## MoDyO₄F in Cm
ML-DFT-r2SCAN results
bulk modulus: 89 GPa

## SnCuNiMg₂Sb in R3m
ML-r²SCAN+rVV10 results
bulk modulus: 86 GPa

## Tl₃Si₂₆ in P-6m2
ML-r²SCAN+rVV10 results
bulk modulus: 73 GPa

## AlGaHgSe₄ in I-4
ML-r²SCAN+rVV10 results
bulk modulus: 40.5 GPa

## CuAlRuY₂ in C2/m
ML-DFT-r2SCAN results
bulk modulus: 89 GPa

## ScIn3S6 in P-31c
ML-DFT-r2SCAN results
bulk modulus: 36.3 GPa

## Hf₃CaN₅ in Cmcm
ML-DFT-r2SCAN results
bulk modulus: 191 GPa

## TiZr₆LaGe₄As₄ in Pm-3m
ML-DFT-PBEsol results
bulk modulus: 117 GPa

## ZrPrAs in P-62m
ML-DFT-r2SCAN results
bulk modulus: 89 GPa

## Li2BaLaZnScN4 in P21
ML-DFT-r2SCAN results
bulk modulus: 89 GPa

## WNi₃Cr₂TiO₁₄ in C2/c
ML-r²SCAN+U results
bulk modulus: 116 GPa

## V₄CAsS₂ in P2/m
ML-DFT-r2SCAN results
bulk modulus: 128 GPa

## Rh₂SrSb₂ in P4/nmm
ML-DFT-r2SCAN results
bulk modulus: 103 GPa

## Sc₃Y₆GdO₁₈ in Pbam
ML-DFT-r2SCAN results
bulk modulus: 159 GPa

## V3Rh2Pt3 in Immm
ML-DFT-PBEsol results
bulk modulus: 267 GPa

## CaV₂Zn₁₂Si₄Ir₃ in Imma
ML-DFT-r2SCAN results
bulk modulus: 132 GPa

## InMgSr₂ in Cmcm
ML-DFT-r2SCAN results
bulk modulus: 25.3 GPa

## Rh₄SnLa in F-43m
ML-DFT-r2SCAN results
bulk modulus: 164 GPa

## Na₂PAsSe₄ in P-1
ML-r²SCAN+rVV10 results
bulk modulus: 17.4 GPa

## CaZr8In2S2N3 in Imm2
ML-DFT-r2SCAN results
bulk modulus: 128 GPa

## SnIr₅RuYB in Imm2
ML-DFT-r2SCAN results
bulk modulus: 250 GPa

## Ir₂Ba₂Si₂B in C2/m
ML-DFT-r2SCAN results
bulk modulus: 61 GPa

## Ga₃Pd₂Ca₂ in C2/m
ML-DFT-r2SCAN results
bulk modulus: 74 GPa

## C20H16Cl2O4S2 in P-1
ML-DFT-r2SCAN results
bulk modulus: 10.9 GPa